Estimates, from a fitted model

ML-estimated band gap energy [eV]
Nb$_7$Bi$_{0.98}$Sb$_{0.02}$O$_{19}$ is 3.25
GaAgSSe is 2.20
Hf0.6Zr0.4S2 is 1.79
DyAgSe$_2$ is 1.76
CdZrS$_3$ is 2.05
Ca$_2$V$_4$Mg$_3$O$_{15}$ is 3.11
RbAlSnS$_4$ is 3.00
Cu$_{1.21}$Ni$_{0.79}$O is 1.39